Surrogate-model predictions for real and hypothetical materials.

amorphous W45Zr41S14 oxide by ML-r2SCAN meta-GGA (remark: a learned potential made the glass) => ε(0) 11.9
a-ZrSrOx (Zr:Sr = 59:41) by ML-r2SCAN meta-GGA (remark: a learned potential made the glass) => ε(0) 17.9
a-InZnGeOx (In:Zn:Ge = 73:20:7) by ML-r2SCAN meta-GGA (remark: a learned potential made the glass) => ε(0) 15.2
a-HfAlTiZrOx (Hf:Al:Ti:Zr = 52:30:10:8) by ML-r2SCAN meta-GGA (remark: a learned potential made the glass) => ε(0) 17.2
amorphous As39Ga32In29 oxide by ML-r2SCAN meta-GGA (remark: a learned potential made the glass) => ε(0) 11.4
amorphous P55Zr37Ca8 oxide by ML-r2SCAN meta-GGA (remark: a learned potential made the glass) => ε(0) 9.4
a-Si-Na-O-N (cation ratio Si:Na = 73:27, N/(N+O) = 0.16) by ML-r2SCAN meta-GGA (remark: a learned potential made the glass) => ε(0) 5.76
amorphous Sn76Sb12Zn12 oxide by ML-r2SCAN meta-GGA (remark: a learned potential made the glass) => ε(0) 14.7
amorphous Fe65Ca35 oxide by ML-r2SCAN meta-GGA (remark: a learned potential made the glass) => ε(0) 13.6
amorphous Sr63K19Si18 oxide by ML-r2SCAN meta-GGA (remark: a learned potential made the glass) => ε(0) 11.8
Ga–Nb metallic glass (93 at.% Ga and 7 at.% Nb, mass density 2.349 g cm⁻³) by ML-r2SCAN meta-GGA (remark: a learned potential made the glass) => ε(0) 20.1
amorphous Si64Cu25Sc11 oxide by ML-r2SCAN meta-GGA (remark: a learned potential made the glass) => ε(0) 6.19
amorphous aluminum lutetium boron oxide (Lu/(Al+Lu+B) = 0.34, B/(Al+Lu+B) = 0.29) by ML-r2SCAN meta-GGA (remark: a learned potential made the glass) => ε(0) 9.3
a-HfKBiOx (Hf:K:Bi = 58:26:16) by ML-r2SCAN meta-GGA (remark: a learned potential made the glass) => ε(0) 16.3
a-Hf-La-O-N (cation ratio Hf:La = 79:21, N/(N+O) = 0.19) by ML-r2SCAN meta-GGA (remark: a learned potential made the glass) => ε(0) 22.4
amorphous Ga28Ge13Se59 by ML-r2SCAN meta-GGA (remark: a learned potential made the glass) => ε(0) 11.9
Ta–In–Sb metallic glass (63 at.% Ta, 25 at.% In and 12 at.% Sb) by ML-r2SCAN meta-GGA (remark: a learned potential made the glass) => ε(0) 20.0
amorphous Hf92Si6Mg2 oxide by ML-r2SCAN meta-GGA (remark: a learned potential made the glass) => ε(0) 18.0
a-Ta–Ga–Se (18 at.% Ta, 9 at.% Ga and 73 at.% Se) by ML-r2SCAN meta-GGA (remark: a learned potential made the glass) => ε(0) 13.8
a-AlHfTeOx (Al:Hf:Te = 67:29:4) by ML-r2SCAN meta-GGA (remark: a learned potential made the glass) => ε(0) 12.0
a-InSiGaOx (In:Si:Ga = 55:27:18) by ML-r2SCAN meta-GGA (remark: a learned potential made the glass) => ε(0) 11.5
amorphous Ta69Hf16La15 oxide by ML-r2SCAN meta-GGA (remark: a learned potential made the glass) => ε(0) 19.3
a-Ge–As–Te (22 at.% Ge, 18 at.% As and 60 at.% Te) by ML-r2SCAN meta-GGA (remark: a learned potential made the glass) => ε(0) 23.6
amorphous Mo15Sb63Se22 by ML-r2SCAN meta-GGA (remark: a learned potential made the glass) => ε(0) 33.1